Estimates, from a fitted model

For each compound: ML-estimated formation enthalpy [eV atom⁻¹]; ML-estimated melting temperature [K]; ML-estimated bulk modulus B [GPa]; ML-estimated polycrystalline Young's modulus [GPa]; ML-estimated microhardness [GPa]
CSe2 (carbon diselenide) 0.55, 288, 5.8, 7.2, 1.11
YCu3 -0.21, 1177, 90, 87, 4.04
Zn0.96Al0.04Cr2Se3.88 [Fd-3m] -0.79, 1528, 77, 85, 3.66
Hf3Pd -0.42, 1798, 132, 121, 4.79
HoZrF7 -4.17, 1328, 50, 86, 3.56
As5Ni12 -0.31, 1245, 168, 136, 4.35
Ca9B2C4Br8 -1.40, 1262, 37.5, 47.4, 2.77
RuS2F16 -1.89, 283, 11.0, 15.9, 1.69
Mn0.999Tm0.001WO4 -2.26, 1587, 144, 134, 5.6
K2ScC2O6F [C2/c] -2.48, 1226, 52, 69, 3.15
La7In3O2 -1.36, 1566, 63, 81, 2.64
CoAg2SnSe4 -0.30, 971, 46.5, 41.3, 1.70
NbAl1.45Cu0.55 -0.45, 1785, 157, 259, 8.5
Cs2Na3FeSb2F14 -2.71, 767, 30.2, 34.9, 1.58
K5PtCl9 [Cmc2_1] -1.71, 700, 14.2, 18.1, 0.73
BaTa2F12 -3.57, 629, 24.7, 35.9, 2.13